Approximate values from a learned model (not calculations):

With ML-PBEsol + SOC, we obtain for Al2Cu3GeAu3 (F-43m) an electron-phonon resistivity at 300 K of 12.8 μΩ-cm.
Calculations on TiAs2 (I4/mcm) with ML-PBEsol + SOC yield an electron-phonon resistivity at 300 K of 39.0 μΩ-cm.
With ML-PBEsol, we obtain for Ni5Sr (P6/mmm) an electron-phonon resistivity at 300 K of 12.9 μΩ-cm.
Calculations on Sc12Si3Ag10Te11 (P-6m2) with ML-r2SCAN yield an electron-phonon resistivity at 300 K of 87 μΩ-cm.
With ML-r2SCAN, we obtain for ScSi2 (Imma) an electron-phonon resistivity at 300 K of 19.6 μΩ-cm.
With ML-r2SCAN, we obtain for Co3Fe6Zn11Zr (Cmmm) an electron-phonon resistivity at 300 K of 35.3 μΩ-cm.
With ML-r2SCAN, we obtain for SrPtBa (P4/mmm) an electron-phonon resistivity at 300 K of 25.3 μΩ-cm.
With ML-r2SCAN, we obtain for Hf9Mg2Ge7 (P-3m1) an electron-phonon resistivity at 300 K of 64 μΩ-cm.
With ML-r2SCAN, we obtain for BeNb2Ge (Amm2) an electron-phonon resistivity at 300 K of 22.7 μΩ-cm.
With ML-r2SCAN, we obtain for FeMgGe (P4/nmm) an electron-phonon resistivity at 300 K of 31.9 μΩ-cm.
Calculations on Pt5Al (F-43m) with ML-r2SCAN yield an electron-phonon resistivity at 300 K of 30.5 μΩ-cm.
Calculations on Rh3Al6Mn8 (P63/mmc) with ML-PBEsol + SOC yield an electron-phonon resistivity at 300 K of 129 μΩ-cm.
Calculations on Zr6ON2 (P-31m) with ML-r2SCAN yield an electron-phonon resistivity at 300 K of 95 μΩ-cm.
Calculations on MoS2Ga4 (Immm) with ML-r2SCAN yield an electron-phonon resistivity at 300 K of 59 μΩ-cm.
Calculations on SiPd4W31 (R-3m) with ML-PBEsol + SOC yield an electron-phonon resistivity at 300 K of 29.8 μΩ-cm.
Calculations on WMo3Nb3Mn9 (Fm-3m) with ML-PBEsol + SOC yield an electron-phonon resistivity at 300 K of 129 μΩ-cm.
With ML-r2SCAN, we obtain for Hf3Zn2N5 (R-3m) an electron-phonon resistivity at 300 K of 114 μΩ-cm.
Calculations on ordered Hf0.25Zr0.75Ge (Fm-3m) with ML-r2SCAN yield an electron-phonon resistivity at 300 K of 32.6 μΩ-cm.
With ML-r2SCAN, we obtain for PtCa (Cmcm) an electron-phonon resistivity at 300 K of 20.1 μΩ-cm.
With ML-PBEsol, we obtain for CaPd5 (P6/mmm) an electron-phonon resistivity at 300 K of 19.8 μΩ-cm.
With ML-r2SCAN, we obtain for Sr3Y2Si3 (Pbam) an electron-phonon resistivity at 300 K of 148 μΩ-cm.
With ML-r2SCAN, we obtain for Ni6Sn5Te5Pb4 (P-1) an electron-phonon resistivity at 300 K of 67 μΩ-cm.
With ML-PBEsol + SOC, we obtain for Y4NiTe2PtS2 (Pnma) an electron-phonon resistivity at 300 K of 94 μΩ-cm.
With ML-PBEsol, we obtain for Sr3CaMg5Ag3 (Cmme) an electron-phonon resistivity at 300 K of 24.5 μΩ-cm.